Estimates, from a fitted model

Columns: ML-estimated thermal conductivity [W/(cm K)]; ML-estimated enthalpy of formation [eV/atom]; ML-estimated elastic modulus [GPa]; ML-estimated Debye characteristic temperature [K]; ML-estimated bulk modulus [GPa]
CaSbPt | 0.206, -1.01, 100, 243, 90
Cu₀.₇₅Na₀.₁₇Rb₀.₀₃InTe₂ | 0.0131, -0.40, 39, 173, 31.7
RhTc2 | 0.57, -0.12, 370, 467, 280
In₂GeCdS₆ | 0.0136, -0.69, 47, 232, 37.0
Li₃V₅H₂₄O₂₆ | 0.0150, -1.51, 39, 385, 28.2
Cs3AgSb2Cl10 | 0.00361, -1.49, 22, 162, 20.3
Ge₀.₆₅Sn₀.₃₅ | 0.120, 0.01, 80, 287, 64
ZrS₁.₈O₀.₂ | 0.0368, -1.93, 71, 288, 45.7